Machine-learning estimates, not calculations

1. Lu (0001) grown on cubic CuI (100): ML-r²SCAN+rVV10 (remark: this method failed a lab check: work of separation) W_sep 1.58 J/m²
2. cubic CdS (110) grown on PtAs2 (110): ML-r²SCAN+rVV10 W_sep 1.13 J/m²
3. Pt3Si (10-1) grown on bixbyite-type Pr2O3 (110): ML-r²SCAN+rVV10 (remark: this method failed a lab check: work of separation) W_sep 1.97 J/m²
4. TbAs (100) grown on NiB (010): ML-r²SCAN+rVV10 W_sep 1.81 J/m²